Compound	Symmetry	Theory	Energy of formation [eV/atom]
C₁₈H₃₆Cl₄N₈O₆Cd	P-1, #2	ML-r2SCAN+rVV10	-0.42
rubidium tungstate	Pnma, #62	ML-r2SCAN	-2.35
Al₃Pt₅	Cmmm, #65	ML-r2SCAN+rVV10	-0.93
Sc₆Mn₂Ga₁₂Fe₃Cu	Amm2, #38	ML-r2SCAN	-0.45
Pd₄AgS	C2/c, #15	ML-r2SCAN	-0.14
KBaLaWO₆	F-43m, #216	ML-r2SCAN	-2.90
Cr₂Al₃B₁₀	P6/mmm, #191	ML-r2SCAN	-0.17
Tl₄RbCl₅	I4, #79	ML-r2SCAN+rVV10	-1.39
BaIn₈Pt₃Se₁₅S₄	P1, #1	ML-r2SCAN+rVV10	-0.72
Sc₅Cr₃Sn₃P₁₂O₄₆	P2₁, #4	ML-r2SCAN+U	-2.70
Sc3Ta6Nb6Hg3N14	Pmmm	ML-r2SCAN	-1.27
Ag₄ZrTe₄	P-43m, #215	ML-r2SCAN	-0.39